Estimates for ideal, clean interfaces

P6222 NbGe2(10-11) on a Pnma Nb2C(100) substrate / ML-predicted r2SCAN+rVV10 / separation work 3.5 J m⁻²
P63/mmc WSe2(0001) on a R-3m KLaO2(0001) substrate / ML-predicted r2SCAN+rVV10 / separation work 0.2 J m⁻²
Pm-3m VRh3(100) on a P63/mmc Ti(0001) substrate / ML-predicted r2SCAN+rVV10 / separation work 5.9 J m⁻²
P4/mmm TiAlN2(001) [rock salt (100)] on a R-3m RbHoSe2(10-11) substrate / ML-predicted r2SCAN+rVV10 (remark: this method failed a lab check: work of separation) / separation work 0.7 J m⁻²
Tl(0001) on Ti-ended Ti5Si3(10−11) (Mn5Si3 structure) / ML-predicted r2SCAN+rVV10 (remark: this method has passed no lab check, and failed one on pairs that react) / ideal work of separation (W_sep) 1.8 J m⁻²
Pm-3m KNiF3(100) on a P42/nmc HfO2(001) substrate / ML-predicted r2SCAN+rVV10 / separation work 1.1 J m⁻²
Fm-3m Ir2P(100) on Pm-3m NiAl(110) / ML-predicted r2SCAN+rVV10 / separation work 5 J m⁻²
P63mc BeO(11-20) on a Fm-3m Na2Se(110) substrate / ML-predicted r2SCAN+rVV10 / separation work 0.4 J m⁻²